amorphous Ge37Sb9Se18S36 by ML-r2SCAN+D3 (remark: a learned potential made the glass) → formation energy E_f -0.16 eV atom⁻¹